Rough figures, taken from calculations and perturbed at random.

Result for beryllium substituted for aluminum or gallium at the interface between Al₀.₅Ga₀.₅As and the GaAs(001) substrate (1.56×10¹⁴ per cm²), approximate r2SCAN level, impurity energy on the Ga sublattice in the fourth atomic plane of GaAs, referenced to the principal interfacial site: 0.0 eV.
Turning to N on O's site next to Ti on Ga's site in β-Ga2O3 (C2/m), the approximate r2SCAN ΔE relative to the closest pair (lowest found, q = 0, d = 3.41 Å) amounts to 0.50 eV.
If you need the interface segregation energy E_seg with respect to bulk Si for O_i at the Ge/Si(110) heterointerface (1.59×10¹⁴ per cm²), approximate HSE06 gives -0.06 eV.
In the case of LaOBr on MoSe2, the conduction band offset ΔEc (positive if lower in the bottom layer) from approximate r2SCAN+rVV10 with HSE06 band edges is 1.22 eV.
In this work, the E(impurity in Ge) − E(impurity in Si) for N in place of Ge or Si at the interface of Ge on Si(110) (1.59×10¹⁴ per cm²) (remark: another sort of site lies lower) at the approximate HSE06 level is about 0.47 eV.
Turning to Cu as an interstitial at the interface of In0.5Ga0.5P on GaAs(001) (1.56×10¹⁴ per cm²), the approximate HSE06 energy of an interstitial in GaAs away from the interface, relative to the main interface site amounts to 0.1 eV.
The approximate r2SCAN prediction for the energy of segregation to the interface from within InP of Mg in place of Ga or In at the interface of In0.5Ga0.5As on InP(001) (1.43×10¹⁴ per cm²) is -0.11 eV.
For S in place of As at the interface of Al0.5Ga0.5As on GaAs(001) (1.56×10¹⁴ per cm²), the solute energy within Al₀.₅Ga₀.₅As referenced to that within GaAs at the approximate r2SCAN level of theory is about -0.22 eV.
For the (−/0) level relative to the valence band maximum for the N–In complex (NO–InSn) in romarchite (SnO), the approximate HSE06 value is 0.2 eV.
The predicted pair binding energy (positive = bound) for As_N• + B_Ga• -> (As_N-B_Ga)•• for the B–As complex (BGa–AsN) in wurtzite GaN, using approximate HSE06, is about 1.78 eV.
The ΔE (substituting for Si in bulk Si₀.₇₅Ge₀.₂₅, relative to the main interface site) obtained with approximate HSE06 for Sn in place of Ge or Si at the interface of Si0.75Ge0.25 on Si(110) (1.19×10¹⁴ per cm²) (remark: the alloy is an ordered stand-in) is about 0.02 eV.
When the CaAl₂/Si(110) interface (remark: this method failed its lab check) is treated with approximate r2SCAN with HSE06 band edges, the electron injection barrier is 0.94 eV.
The approximate HSE06 data give the (+/2+) level's depth below the conduction band minimum for the Zn–Zn complex (ZnCu–ZnCu) in Cu₂O (Pn3̄m, No. 224) as 1.5 eV.
Result for the Cl–Cl complex (ClO–ClO) in beta-Ga₂O₃, approximate PBE0 level, pair binding energy (positive = bound) for Cl_O• + Cl_O• -> (Cl_O-Cl_O)••: -0.38 eV.
